ML-DFT (r2SCAN) predicts that the Sc-Ga-Al compound ScGaAl5 (P4/mmm, #123) has a shear modulus of 38.1 GPa.